However they are worded, all statements below give machine-learned estimates of the named method's results, not calculations or measurements. Some random noise has been added.

The E_b (positive = bound) for neutral pair from neutral constituents that ML-HSE06 assigns to Be on Si's site next to interstitial Ti in diamond cubic Si (Fd-3m) is about 2.5 eV.
Our ML-HSE06 estimate of the stepwise interstitial binding energy for the Ti_i defect trapped by a vacant site bordered by four S in substitutional positions in Si (remark: all defects neutral) is 0.68 eV.
In ML-r2SCAN+rVV10, the relaxed work of separation associated with the copper(001)/magnesium diboride (10-11) boundary decorated with C at 1/2 monolayer coverage (remark: this method has passed no lab check, and failed one on pairs that react) is 1.51 J m⁻².
ML-HSE06 complex binding energy for neutral pair from neutral constituents (positive = bound) for N on S's site next to Si on S's site in zinc-blende ZnS (F-43m): 0.62 eV.
For Be on Ge's site next to Pd on Ge's site in diamond-cubic Ge (Fd-3m), the binding energy (positive if they attract) (between neutral defects) expected from ML-HSE06 is about 0.7 eV.
Using ML-HSE06, we find that the association energy for neutral defects (> 0 is attractive) for a platinum–nickel defect pair (Pt_Si–Ni_Si) in zincblende SiGe (atomically ordered alloy) is 0.5 eV.
Applied to Gd3Si5 on silicon(110) with the Sc_i defect at the interface (remark: an idealized interface), ML-r²SCAN gives the segregation energy as -2.7 eV.
Within the ML-r²SCAN approximation, the relaxed work of separation (cost per unit area of detaching the film, with the impurity on the more favourable face) for cobalt(0001) bonded to titanium nitride (110) with B at a dose of 4.8e14 cm^-2 in between (remark: not checked against measurements) takes the value 4.39 J m⁻².
